Calculated results with some random noise added

At the approximate r2SCAN level, interstitial Ca atoms in charge state +2 in LiTaO3 in R3c (rhombohedral) (remark: In r2SCAN the search met a form with two or more host atoms on other elements' sites, 3.2 eV under the path's top) shows a hopping barrier for long-range diffusion (in all three dimensions) of 4.45 eV.

At the approximate r2SCAN level, Sn_Ga bound to a nearest-neighbour Ga vacancy, q = -2 in GaP in F-43m (zinc-blende) shows a rate-limiting migration barrier (in all three dimensions) of 1.8 eV.